Estimates from a network trained on simulations for possibly hypothetical materials (not simulated directly).

| Compound | Symmetry | Case | Theory | Remark | Result |
|---|---|---|---|---|---|
| Cu1 F7 Sb1 Sr1 | P2₁/c | - | ML-r2SCAN | - | log moment slope with log volume 0.05 |
| Cs1 Cu1 Lu2 Te4 | Cmcm | - | ML-r2SCAN | - | hole density of states mass 0.52 m_e |
| Sc4CoAl3 | P4/mmm | - | ML-r2SCAN | - | interband ε2 (0.75 eV) 19.8 |
| Rh2PdAl3 | R-3m | - | ML-r2SCAN | - | density 7.86 g/cm³ |
| Ir(111) on Al-terminated Nb₂AlC(0001) | - | - | ML-r2SCAN+rVV10 | - | spacing 2.10 Å |
| BaSi on GaAs(001) | - | - | ML-r2SCAN with HSE06 band edges | this method failed a lab check | hole barrier 0.80 eV |
| Al1 Fe2 Ga4 | P4/mbm | - | ML-r2SCAN | - | states at Fermi level 0.279 per eV per atom |
| Cu2 Pr1 Te1 | Amm2 | - | ML-r2SCAN | - | resistivity times mean free path along best axis 13.9 ×10⁻¹⁶ Ω m² |
| Hf1 Mg1 V1 | P6̄2m | - | ML-r2SCAN | - | largest spin moment within a sphere 1.73 μB |
| Br2 Ca1 I1 Rb1 | P1̄ | - | ML-r2SCAN+rVV10 shifted to the HSE06 gap | - | Abbe number 31.4 |
| Ge4 In3 La2 Pt1 | P4̄m2 | - | ML-r2SCAN | - | elastic constant (C66) 22.2 GPa |
| C16H24Cl2N4O2S2 | P-1 | - | ML-r2SCAN+rVV10 | - | electron density of states mass 5.9 m_e |
| La4 Pt2 Zn3 | C2/m | - | ML-r2SCAN | - | absorption of a small sphere in water (400 to 700 nm) 23.4 μm²/μm³ |
| ZnY(CN2)N | P-421m | - | ML-r2SCAN+rVV10 | - | net magnetic moment 0.000 μB per atom |
| Bi1 Li1 S2 | R3̄m | - | ML-r2SCAN | - | highest polar longitudinal frequency 307 cm-1 |
| Ni2 Zn1 | I4/mmm | - | ML-r2SCAN | - | largest spin moment within a sphere 0.51 μB |
| Cu1 In1 O8 Ti2 | C2/c | - | ML-r2SCAN | - | highest phonon frequency 876 cm-1 |
| Sr2ZrF8 | Cm | - | ML-r2SCAN | - | electron density of states mass 13.0 m_e |
| Ga1 Li12 O15 Sc1 Te1 | P1̄ | T = 300 K | ML-r2SCAN | - | frequency below which heat is carried (50%) 73.4 cm-1 |
| Ag3 Ge3 P6 Te2 | Cc | - | ML-r2SCAN | - | largest longitudinal g 15 mV m/N |
| Ac2 Ag6 Bi3 Sc1 Te12 | P1̄ | - | ML-r2SCAN+SOC | - | valence spin splitting 0.00 meV |
| CaSnN2 | I-42d | - | ML-r2SCAN | - | largest longitudinal d 41.9 pC/N |
| Ge2As5 | R-3m | - | ML-r2SCAN+rVV10 | - | volume 22.5 Å³ per atom |
| La2 Ni1 S6 Zn1 | P2₁/c | v_Zn center, in the growth environment that most promotes this defect | ML-r2SCAN+rVV10 with HSE06 band edges | further charges may be stable | formation energy with Fermi level at valence band top (charge 0) 1.22 eV |
| Cs2 F4 K1 Rb1 | P2/m | - | ML-r2SCAN | - | distance to the next valence band 0.001 eV |
| Pu3Ni3Zr4 | I-43d | neutral Pu vacancy, Pu-rich | ML-r2SCAN | - | change of net moment 3.85 μB |
| Sr2Mg3Al | R-3m | - | ML-r2SCAN | - | unscreened plasma energy of free electrons 4.31 eV |
| Au8 Mg2 Mn1 | Immm | - | ML-r2SCAN | - | magnetisation 0.040 T |
| Ca2MnNbO6 | P21/m | - | ML-r2SCAN+U | - | Poisson ratio 0.275 |
| In1 Na1 Se4 Zn2 | I4̄2m | Li_Zn center, in the growth environment that most promotes this defect | ML-r2SCAN+rVV10 with HSE06 band edges | further charges may be stable | formation energy with Fermi level at valence band top (charge 0) 0.95 eV |
| CuMoPO | P4/nmm | - | ML-r2SCAN | - | reflectance (550 nm) 49.3 % |
| K3 Nb1 O4 | I4̄3m | neutral v_O center, O-rich growth conditions | ML-r2SCAN | - | change of net moment 0.01 μB |